{"formula": "amorphous SiO2–SrO–TiO2 (76 mol% SiO2, 13 mol% SrO, 11 mol% TiO2)", "xc": "an ML model of a learned potential", "density ρ [g cm⁻³]": 2.58}
{"formula": "R3m GeTe(11-20) on Cmcm CsCuO(110)", "xc": "ML-r2SCAN+rVV10", "remark": "this method failed a lab check", "work of separation [J m⁻²]": 0.30}
{"formula": "cubic aluminum nitride", "sg": "F-43m", "case": "vanadium dopant on an Al site", "xc": "ML-HSE06", "remark": "further charges may be stable", "(0/+) level relative to the valence band maximum [eV]": 2.59}
{"formula": "BaBi2Mg2", "sg": "P-3m1", "case": "(10-10) surface, from the bulk band edges", "xc": "ML-r2SCAN+rVV10", "E_vac − E_VBM [eV]": 2.90}
{"formula": "ZrNi deposited on Si(111)", "xc": "ML-r2SCAN with HSE06 band edges", "remark": "this method failed a lab check", "φ_Bn [eV]": 0.35}
{"formula": "film of Bi(0001) on La2SiO5(−101)", "xc": "ML-r2SCAN+rVV10 with HSE06 band edges", "φ_Bn [eV]": 3.26}
{"formula": "GaN/a-Al0.7La0.3O0.91N0.39 interface", "xc": "ML-r2SCAN with hybrid band edges", "remark": "a learned potential made the glass; this method failed a lab check", "conduction band offset ΔE_c (positive if lower in GaN) [eV]": 1.67}
{"formula": "Ag(100) on top of Sm2O2Te(102)", "xc": "ML-r2SCAN+rVV10 with HSE06 band edges", "remark": "this method failed a lab check; 4f levels left out", "φ_Bn [eV]": 0.95}
{"formula": "GaP/a-Ta0.9Pr0.1O2.4 interface", "xc": "ML-r2SCAN with hybrid band edges", "remark": "a learned potential made the glass; this method failed a lab check; 4f levels left out", "conduction band offset ΔE_c (positive if lower in GaP) [eV]": 0.74}
{"formula": "Ag2GaSn", "sg": "P2_1/m", "xc": "ML-r2SCAN", "enthalpy of formation [eV per atom]": 0.08}
{"formula": "C18H20F4O4", "sg": "P1", "xc": "ML-r2SCAN+rVV10", "effective mass (holes) [m0]": 10.3}
{"formula": "Ba3NiO4", "sg": "Cmmm", "case": "(001) surface, from the bulk band edges", "xc": "ML-HSE06", "E_vac − E_VBM [eV]": 3.61}
{"formula": "amorphous Si81Mg19 oxynitride with 40% N", "xc": "an ML model of a learned potential", "density ρ [g cm⁻³]": 2.69}
{"formula": "AsO16Ta7", "sg": "Immm", "case": "(As_Ta + Ta_As) defect complex, charge: 0", "xc": "ML-r2SCAN", "energy cost of swapping two nearby atoms [eV]": 2.26}
{"formula": "AgRbGa2O4", "sg": "P-6m2", "case": "Ag on Rb's site, in the growth that favours it most", "xc": "ML-r2SCAN with HSE06 band edges", "remark": "further charges may be stable", "formation energy with the Fermi level at midgap [eV]": 0.27}
{"formula": "Ca3Sc36Ge2Os12Pt6", "sg": "P31m", "case": "(10-10) surface", "xc": "ML-r2SCAN", "surface energy [J m⁻²]": 1.31}